formula; theory; remark; work of separation [J/m2]
alumina(11−20) (corundum structure) covered by rhodium(111); ML-r2SCAN+rVV10; this method failed a lab check; 1.5
Tl(0001) on LaOBr(001) (matlockite structure); ML-r2SCAN+rVV10; this method failed a lab check; 0.3
B-ended vanadium diboride (0001) (aluminium diboride structure) covered by vanadium(110); ML-r2SCAN+rVV10; this method failed a lab check; 6.3
magnesium oxide (001) (rock salt structure) covered by Pt3Sn(111); ML-r2SCAN+rVV10; this method failed a lab check; 0.9
La-ended lanthanum oxyorthosilicate (010) (X1 oxyorthosilicate structure) covered by tin(100); ML-r2SCAN+rVV10; this method failed a lab check; 0.6
Al(111) on CeO2(111) (fluorite structure); ML-r2SCAN+rVV10; this method failed a lab check; 1.7
nickel germanide (011) (MnP structure) covered by platinum(111); ML-r2SCAN+rVV10; this method failed a lab check; 3.2
Ga(010) on Ca-ended CaZrO3(010) (orthorhombic perovskite structure); ML-r2SCAN+rVV10; this method failed a lab check; 1.0
titanium dioxide (101) (rutile structure) covered by Cu3Au(111); ML-r2SCAN+rVV10; this method failed a lab check; 0.9
B-ended molybdenum diboride (0001) (rhombohedral molybdenum diboride structure) covered by aluminum(001); ML-r2SCAN+rVV10; this method failed a lab check; 2.8
Y(0001) on Mo2N(001) (anti-anatase structure); ML-r2SCAN+rVV10; this method failed a lab check; 3.2
Zr-ended zirconium diboride (0001) (aluminium diboride structure) covered by CuAu(101); ML-r2SCAN+rVV10; this method failed a lab check; 4.1
Cu3Au(111) on Bi2O3(010) (bismite structure); ML-r2SCAN+rVV10; this method failed a lab check; 0.7
niobium monoxide (110) (niobium monoxide structure) covered by scandium trialuminide (111); ML-r2SCAN+rVV10; this method failed a lab check; 2.7
hafnium nitride (001) (rock salt structure) covered by platinum(111); ML-r2SCAN+rVV10; this method failed a lab check; 4.5
magnesium titanate (0001) (ilmenite structure) covered by titanium(0001); ML-r2SCAN+rVV10; this method failed a lab check; 2.8